Surrogate-model predictions

Formula  System  Theory  Remark  CBM-referenced depth of ε(+1/0) [eV]
monoclinic HfO2  nearest-neighbour configuration of interstitial Cu and the F_i defect  estimated HSE06  shallow levels aren't counted  3.07